tetragonal Cu6AlAs (P4/mmm, no. 123) by ML-r²SCAN => E_f -0.07 eV per atom
KCoO2 (Imm2) by ML-r2SCAN+U => effective mass of electrons 6.9 m0
TiNi on a-HfO2 by ML-r²SCAN (remark: a learned potential made the glass) => ideal work of separation with unrelaxed surfaces 3.43 J m-2
CdSnAs2(110) with a Mo3B2(100) overlayer by ML-r2SCAN+rVV10 with HSE06 band edges (remark: this method failed a lab check) => n-type Schottky barrier -0.26 eV
glassy silicon yttrium titanium oxynitride (Y/(Si+Y+Ti) = 0.35, Ti/(Si+Y+Ti) = 0.14, N/(N+O) = 0.14) by an ML model of a learned potential => density (d) 3.67 g/cm^3
Cs6MgI8 (Fm-3m) by ML-r²SCAN => G-modulus 4.21 GPa
tetragonal ZrGeO (P4/nmm, no. 129) by ML-r²SCAN => predicted energy gap 0.00 eV
glassy magnesium oxynitride (N/(N+O) = 0.17) by ML-r2SCAN+rVV10 (remark: a learned potential made the glass) => ΔE_form -2.32 eV per atom
Cl dissolved in Al at 800 K by ML-r²SCAN => grain boundary segregation free energy -1.39 eV
orthorhombic Sr7Cu16PdO24 (Pmm2, no. 25) by ML-r2SCAN+U => predicted energy gap 1.04 eV
monoclinic SrCdB2O5 (C2/c, no. 15), hafnium-for-strontium substitution by ML-HSE06 (remark: further charges may be stable) => acceptor ionization energy (0/1-) 4.83 eV
Pca21 HfO2(100) on Fm-3m SrF2(110) by ML-r2SCAN+rVV10 (remark: this method failed a lab check) => ideal work of separation 1.07 J m-2
PdCoO2(01-15) on MoSi2(001) by ML-r2SCAN+rVV10 (remark: this method failed a lab check) => ideal work of separation 3.53 J m-2
rhombohedral LaHf2Ni9 (R-3m, no. 166) by ML-r²SCAN => plasma frequency ωp 2.53 eV
orthorhombic LiAlSi2N4 (Pbca, no. 61) by ML-r²SCAN => E_f -1.38 eV per atom
tetragonal ZnTa2O6 (P42212, no. 94) by ML-r2SCANh => ε(0) 46.4
WN(10-10) on ScAl3(111) by ML-r2SCAN+rVV10 (remark: this method failed a lab check) => ideal work of separation 2.22 J m-2
Co2CNO5 (P21/m) by ML-r2SCAN+U (remark: without LO-TO splitting) => top zone-centre optical mode 1862 cm-1
IrAgMg5 (P4mm) by ML-r²SCAN => G-modulus 36.2 GPa
triclinic Mg2Zr5O12 (P-1, no. 2) by ML-r2SCAN+U => G-modulus 78 GPa
trigonal Mn4Ga4C3N3 (P3m1, no. 156) by ML-r²SCAN => E_f -0.19 eV per atom
hexagonal Er5NiPb3 (P63/mcm, no. 193) by ML-r²SCAN => incompressibility 68 GPa
orthorhombic Rb2Te3 (Pnma, no. 62), oxygen-for-tellurium substitution, under the most favorable growth conditions for the defect by ML-r2SCAN+rVV10 with HSE06 band edges (remark: further charges may be stable) => formation energy ΔEf with the Fermi level at the center of the bandgap 1.19 eV
Zr5Ag6Sb (P2/m) by ML-r²SCAN => plasma frequency ωp 2.63 eV
β-(Al0.375Ga0.625)2O3/β-Al1.25In0.5Ga0.25O3 heterojunction on a (001) β-Al1.5In0.5O3 substrate by an ML model of a dielectric-dependent hybrid with spin–orbit coupling (remark: this method failed a lab check) => conduction band lineup (β-Al1.25In0.5Ga0.25O3 measured from β-Al0.75Ga1.25O3) -0.18 eV
orthorhombic MnZn2Fe2Si5 (Cmmm, no. 65), (101) facet by ML-r²SCAN => surface energy 1.47 J m-2
glassy Ge0.13As0.16S0.71 by ML-r2SCAN+rVV10 (remark: a learned potential made the glass) => mass per unit volume 2.67 g/cm^3
orthorhombic NaMg3O8 (Iba2, no. 45), pair of Mg_Na and Na_Mg antisite defects, charge: 0 by ML-r2SCAN+U => defect formation energy E_form of a closely spaced antisite pair 0.44 eV
Pt (Fm-3m), dilute Al solute by ML-r²SCAN => enthalpy of dissolution of the solute from its elemental form -2.96 eV
rhombohedral CrCo2Ni (R-3m, no. 166) by ML-r²SCAN => predicted energy gap 0.00 eV
trigonal Yb3P6O6Br8 (P-3, no. 147) by ML-HSE06 => predicted energy gap 2.27 eV
Hf5Si3/H-terminated diamond(111) Schottky junction by ML-r2SCAN with HSE06 band edges (remark: this method failed a lab check) => n-type Schottky barrier 4.72 eV